Neither calculated nor measured, every value below is a machine-learned model's estimate of what the named method would find. Some random noise has been added.

Based on estimated r2SCAN, the film-substrate work of separation (including relaxation, with the impurity remaining on the surface where it is more stable) for the Pt(001)-on-wurtzite-type ZnO(10-10) interface carrying an amount of S equivalent to 0.55 ML (remark: not checked against measurements) is estimated at about 0.13 J/m².
Using estimated r2SCAN, we find that the relaxed film-substrate work of separation for the Sr(001)/orthorhombic perovskite-type LaScO3(100) boundary decorated with a sheet density of 1.2e15 F atoms per cm² (remark: not checked against measurements) is about 1.2 J/m².
If you need the interface segregation energy (lowest-energy interface site minus semiconductor bulk site) for a single Pt interstitial at the Nb (bcc)/Ge(001) interface (remark: an idealized interface), estimated r2SCAN gives -2.10 eV.
When a vacancy decorated with three Bi and one Sn on adjacent substitutional sites in Ge (Fd-3m) is treated with estimated HSE06, the cluster binding energy (isolated neutral vacancy and dopants minus the neutral cluster) is 5.0 eV.
When a substitutional As atom at the interface between Pt and SiGe(110) (remark: an idealized interface) is treated with estimated r2SCAN, the bulk-to-interface transfer energy (dopant energy at the best interface site minus that in the semiconductor) is -1.2 eV.
What does estimated HSE06 give for the binding energy (energy released when two neutral defects form a neutral pair) of Cu substituting for Si adjacent to the Co_i defect in silicon? about 1.9 eV.
For the Nb_i defect attached to the Bi4V cluster in Ge (Fd-3m), the estimated HSE06 capture energy (drop in energy on adding one neutral interstitial to the neutral cluster) is 0.3 eV.
For reference, the estimated r2SCAN+rVV10 work of separation (relaxed, with the impurity staying on whichever surface gives the lower energy) for the Hf(0001)/ZrO2(210) (polar orthorhombic hafnia structure) boundary decorated with 9.5e14 Cl atoms per square centimetre (remark: this method failed a lab check: a work of adhesion's change between two substrates) is 0.4 J/m².
If estimated r2SCAN is used for caesium chloride-type RuSi(110) coated with Os(0001), with 1/3 ML of S at the boundary (remark: not checked against measurements), the resulting interfacial work of separation (both surfaces relaxed, impurity retained by the one that binds it more strongly) is 0.7 J/m².
For As substituting for Si in the interfacial region of Ga/SiGe(001) (remark: an idealized interface), we find the estimated r2SCAN segregation energy per atom (most stable interface position minus a position inside the semiconductor) to be -1.3 eV.
For B at an interstitial site and Sb substituting for O in adjacent positions in the wurtzite BeO lattice, the estimated HSE06 neutral binding energy (referenced to the two isolated neutral defects, positive if pairing is favoured) is 4.9 eV.
Note that the estimated HSE06 incremental binding energy (separate cluster and interstitial minus the combined complex, all neutral) for the complex formed when a single Ru interstitial joins a cluster of four P substituted next to a vacancy in Ge is 3.7 eV.
The estimated r2SCAN+rVV10 functional places the relaxed separation energy per unit area for Ti2N(101) (anti-rutile structure) coated with Ag(001), with B at 5.9 atoms per nm² at the boundary (remark: this method has passed no lab check, and failed one on pairs that react) at about 2.57 J/m2.
As for Ru(0001) deposited over 4.6e14 atoms/cm² of Zr on rock salt-type LiF(001) (remark: not checked against measurements), the relaxed work of separation (impurity left on the energetically preferred surface) with estimated r2SCAN comes out at 0.7 J/m².
Note on an interface between NiB (relaxed from COD 9008947) and Si(110) containing interstitial S (remark: an idealized interface): interface segregation energy (lowest-energy interface site minus semiconductor bulk site) with estimated r2SCAN is -3.5 eV.
Estimated HSE06 puts the stepwise interstitial binding energy for the S interstitial added to the S3V cluster in Si (remark: all defects neutral) at 2.8 eV.
